These calculated values have been blurred a little, so none is exact

[approximate HSE06] monoclinic HfO2, Mg on Hf's site next to Sn on Hf's site: transition level above valence band (-2/-4) = 5.31 eV